crystal  space group  case  functional  remark  result
CuHgSeBr  #51  substitutional fluorine impurity at the selenium site  ML-r2SCAN+rVV10 with HSE06 band edges  further charges may be stable  ε(+/0) − E_v 0.4 eV
Li3FeSiO5(100) slab  #33  -  ML-r²SCAN  -  ionization potential (IP) 5.2 eV